Estimated by a model fitted to DFT

ML-predicted HSE06 run on beta-Ga2O3 [C2/m], Se on O's site next to Si on Ga's site (remark: shallow levels aren't counted) finished: (5+/6+) charge transition level below the CBM = 4.13 eV
ML-estimated HSE06 run on ferroelectric orthorhombic HfO2, rhenium–tungsten defect pair (Re_{Hf}–W_{Hf}) finished: binding energy ((Re_{Hf}-W_{Hf})^2- formed from Re_{Hf}^- + W_{Hf}^-, positive if bound) = 0.4 eV
ML-predicted HSE06 run on hexagonal GaN, lanthanum–nickel defect pair (La_{Ga}–Ni_{Ga}) finished: binding energy ((La_{Ga}-Ni_{Ga})^+ formed from La_{Ga}^+ + Ni_{Ga}^0, positive if bound) = 0.59 eV
ML-predicted HSE06 run on cubic BAs [F-43m], In on B's site next to Sn on B's site finished: binding energy (EF at the CBM, positive if bound) = -0.36 eV
ML-predicted HSE06 run on corundum (Al2O3), silver–phosphorus defect pair (Ag_{Al}–P_{Al}) finished: binding energy ((Ag_{Al}-P_{Al})^2+ formed from Ag_{Al}^0 + P_{Al}^2+, positive if bound) = 0.65 eV
ML-HSE06 run on diamond cubic Si [Fd-3m], tin–manganese defect pair (Sn_{Si}–Mn_{i}) finished: binding energy ((Sn_{Si}-Mn_{i})^2+ formed from Sn_{Si}^0 + Mn_{i}^2+, positive if bound) = 0.1 eV
surrogate HSE06 run on alpha-quartz SiO2 [P3221], Na on Si's site next to Nb on Si's site finished: binding energy ((Na_{Si}-Nb_{Si})^2- formed from Na_{Si}^3- + Nb_{Si}^+, positive if bound) = 3.15 eV
surrogate HSE06 run on zinc-blende GaSb, nitrogen–manganese defect pair (N_{Sb}–Mn_{i}) (remark: shallow levels aren't counted) finished: (0/+) charge transition level below the CBM = 0.29 eV
estimated HSE06 run on 4H-SiC, boron–nickel defect pair (B_{Si}–Ni_{i}) finished: binding energy ((B_{Si}-Ni_{i})^0 formed from B_{Si}^- + Ni_{i}^+, positive if bound) = 1.54 eV
ML-predicted HSE06 run on monoclinic ZrO2 [P21/c], aluminum–carbon defect pair (Al_{Zr}–C_{Zr}) finished: binding energy ((Al_{Zr}-C_{Zr})^+ formed from Al_{Zr}^0 + C_{Zr}^+, positive if bound) = 1.03 eV
ML-estimated HSE06 run on beta-Si3N4 [P63/m], silver–oxygen defect pair (Ag_{Si}–O_{i}) (remark: shallow levels aren't counted) finished: (3−/2−) charge transition level above the VBM = 2.99 eV
ML-predicted HSE06 run on Y2O3 [Ia-3], Sc migration by the interstitial mechanism, bixbyite, charge +3 finished: migration barrier = 1.74 eV
surrogate HSE06 run on wurtzite AlN [P63mc], Ge on Al's site next to interstitial Ni (remark: shallow levels aren't counted) finished: (2+/3+) charge transition level above the VBM = 0.4 eV
surrogate HSE06 run on monoclinic ordered Hf0.5Zr0.5O2 [Pc], gallium–iodine defect pair (Ga_{Zr}–I_{O}), ordered alloy finished: binding energy ((Ga_{Zr}-I_{O})^2+ formed from Ga_{Zr}^- + I_{O}^3+, positive if bound) = 2 eV
surrogate HSE06 run on rutile TiO2 [P42/mnm], calcium–potassium defect pair (Ca_{Ti}–K_{i}) (remark: shallow levels aren't counted) finished: (−/+) charge transition level above the VBM = 0.53 eV
estimated HSE06 run on BN [F-43m], Be on B's site next to Ta on B's site (remark: shallow levels aren't counted) finished: (0/+) charge transition level above the VBM = 3.94 eV